Calculated results with some random noise added

baddeleyite-type HfO2, 1NN complex of Si at a site normally held by Hf with an extra Li atom between lattice sites by approximate HSE06 (remark: some electrons of Si_Hf(-2) may be the host's own) => binding energy associated with Si_Hf(-2) + Li_i(+1) → Si_Hf–Li_i(-1) 1.77 eV
4H-SiC, interstitial In in the +1 charge state by approximate r2SCAN => long-range migration barrier (within the (0 0 1) plane) 2.9 eV